Machine-learning estimates, not calculations

surrogate DFT-HSE06 gives the oxygen-phosphorus pair (Oᵢ–P_O) in monoclinic HfO₂ (P2₁/c) a binding energy E_b (positive if bound) for Fermi level at the host's own trapped hole's level of 0.16 eV.

estimated DFT-HSE06 gives the hydrogen-niobium pair (Hᵢ–Nb_Al) in rhombohedral perovskite LaAlO₃ a binding energy E_b (positive if bound) for Nb_Al (q = +2) + Hᵢ (q = +1) → (Nb_Al–Hᵢ) (q = +3) of -0.15 eV.